According to ML-r2SCAN+rVV10 shifted to the HSE06 gap, C32H30Fe2N2O10 (P-1) has an optical anisotropy Δn in the long-wavelength limit of 0.239.
At the ML-r2SCAN+rVV10 shifted to the HSE06 gap level, RbYSnTe3 (P21/m) shows an optical anisotropy Δn in the long-wavelength limit of 0.56.
At the ML-r2SCAN+rVV10 shifted to the HSE06 gap level, AuCl (I41/amd) shows an optical anisotropy Δn in the long-wavelength limit of 0.089.
According to ML-r2SCAN+rVV10 shifted to the HSE06 gap, KYMgCl6 (P-31c) has an optical anisotropy Δn in the long-wavelength limit of 0.0177.
At the ML-r2SCAN+rVV10 shifted to the HSE06 gap level, C12H16N2O6S2 (P2_1/c) shows an optical anisotropy Δn in the long-wavelength limit of 0.241.
According to ML-r2SCAN+rVV10 shifted to the HSE06 gap, CsKGe2Sb2 (P3m1) has an optical anisotropy Δn in the long-wavelength limit of 0.56.
At the ML-r2SCAN+rVV10 shifted to the HSE06 gap level, Li2FInI4 (P2/m) shows an optical anisotropy Δn in the long-wavelength limit of 0.152.
At the ML-r2SCAN+rVV10 shifted to the HSE06 gap level, N26H26Te2 (P-1) shows an optical anisotropy Δn in the long-wavelength limit of 0.244.